Throughout this document, values are a machine-learned model's estimates of what the named functional would produce, not calculations or measurements. Some random noise has been added.

Turning to an extra Cu atom between lattice sites held at a dopant-vacancy complex of composition GaV in Si (remark: all defects neutral), the ML-estimated HSE06 incremental interstitial binding energy amounts to about 3.61 eV.
For an extra Li atom between lattice sites and Fe at a site normally held by Ge side by side in Ge (Fd-3m), we find the ML-estimated HSE06 pair dissociation energy (energy needed to split the neutral pair into isolated neutral defects) to be 1.3 eV.
For a system consisting of substitutional In on the Ge site and Mn occupying one Ge site on neighbouring sites in germanium, the ML-estimated HSE06 neutral binding energy (referenced to the two isolated neutral defects, positive if pairing is favoured) is -0.1 eV.
The short answer is that the ML-estimated HSE06 neutral-state binding energy for a defect pair in silicon with a single C interstitial next to the Ru-on-Si substitution is 1.7 eV.
According to ML-estimated HSE06, the neutral binding energy (referenced to the two isolated neutral defects, positive if pairing is favoured) for the first-neighbour pair formed by one Hf atom in an interstitial position and the Ga-on-Si substitution in SiGe, ordered as zinc blende (the real alloy is random) equals about 2.0 eV.
With exchange and correlation described by ML-estimated HSE06, the binding energy for a defect pair in SiGe, ordered as zinc blende (the real alloy is random) with the V_Ge defect next to Sc occupying one Si site (remark: all defects neutral) is 2.8 eV.
If ML-estimated HSE06 is used for B at an interstitial site immediately neighbouring Sn substituting for Ge in SiGe, ordered as zinc blende (the real alloy is random), the resulting neutral-state binding energy is 0.0 eV.
Applied to the Nb interstitial and one Ga atom in place of a host Si atom on neighbouring sites in SiGe, ordered as zinc blende (the real alloy is random) (remark: all defects neutral), ML-estimated HSE06 gives the defect-pair binding energy as 1.3 eV.
Checked the ML-estimated HSE06 neutral-state binding energy for the first-neighbour pair formed by H at a site normally held by Ge and a single Cr interstitial in SiGe, ordered as zinc blende (the real alloy is random) and got about 2.5 eV.
Method: ML-estimated HSE06; property: complex binding energy (sum of the two neutral formation energies minus that of the neutral pair); structure: a complex of a substitutional Mn atom and substitutional Mo at nearest-neighbour separation in Si; value: 1.83 eV.
We consider a single Sc interstitial directly beside the Hf interstitial in SiGe, ordered as zinc blende (the real alloy is random), for which the ML-estimated HSE06 binding energy (cost of moving the two defects far apart, all species neutral) is 1.2 eV.
In this work, the pair binding energy (neutral charge states, negative if unbound) for the 1NN complex of a substitutional C atom with La substituting for Ge in Ge (Fd-3m) at the ML-estimated HSE06 level is 1.24 eV.
The ML-estimated HSE06 prediction for the neutral-interstitial binding energy of one Al atom in an interstitial position held at a complex of one vacancy and two Si on adjoining lattice sites in Ge is 5.9 eV.
In the case of the nearest-neighbour pair of Zr at an interstitial site and one Ti atom in an interstitial position in Si (remark: all defects neutral), the defect-pair binding energy from ML-estimated HSE06 is 1.4 eV.
